Machine-learning estimates for materials that may not exist (not simulated directly).

When the chromium zirconium oxide CrZr$_2$O$_5$ (space group Cmc2$_1$, #36) is calculated with ML-r2SCAN+U, the maximum local moment m$_{max}$ is 3.0 μ_B.

When intermetallic MoRu$_6$W$_2$ (space group P$\bar{6}$m2, #187) is calculated with ML-r²SCAN, the maximum local moment m$_{max}$ is 0.32 μ_B.